At the ML-r2SCAN+rVV10 level, the (11-20) face of BaMgAsH [P3m1] shows an ionization energy of 4.26 eV.
At the ML-r2SCAN+D4 level, the (100) surface of Na2SrCl4 [Cmcm] shows an ionization energy of 7.11 eV.
At the ML-r2SCAN+U+rVV10 level, the (2 1 0) face of Sr2YMnO5 [P21/m] shows an ionization energy of 3.84 eV.
At the ML-DFT-r2SCAN level, the (1 0 1) face of Pt2GeS2 [Pbcn] shows an ionization energy of 5.33 eV.
According to ML-DFT-r2SCAN, the (0 0 1) face of Mn3Ta2O8 [C2/c] has an ionization energy of 5.41 eV.
According to ML-DFT-r2SCAN, the (1 2 1) face of CaH2 [Pbca] has an ionization energy of 5.04 eV.
According to ML-DFT-r2SCAN, the (10-11) face of Ba3As2S6 [R3c] has an ionization energy of 4.80 eV.
According to ML-r2SCAN+rVV10, the (001) surface of RbCa2Br5 [I4/mcm] has an ionization energy of 6.00 eV.
At the ML-DFT-r2SCAN level, the (0 0 1) face of BaSmY3Si3O13 [P-1] (remark: 4f levels left out) shows an ionization energy of 5.68 eV.
At the ML-DFT-r2SCAN level, the (0 0 1) face of LaOCl [P4/nmm] shows an ionization energy of 7.53 eV.
At the ML-DFT-r2SCAN level, the (1 0 0) face of Rb2LiBO3 [C2] shows an ionization energy of 2.95 eV.
According to ML-DFT-r2SCAN, the (0 1 -1) face of Mg2S2Cl3 [P-1] has an ionization energy of 6.38 eV.
At the ML-r2SCAN+rVV10 level, the (121) surface of AgMgUS4 [Imma] shows an ionization energy of 5.64 eV.
At the ML-DFT-r2SCAN level, the (0 1 0) face of Mn2SnSiO6 [P21/c] shows an ionization energy of 5.24 eV.
According to ML-DFT-r2SCAN, the (0 0 1) face of TmWO4Cl [C2/m] (remark: 4f levels left out) has an ionization energy of 8.60 eV.
At the ML-DFT-r2SCAN level, the (100) surface of BaSb2S4 [Pnma] shows an ionization energy of 4.91 eV.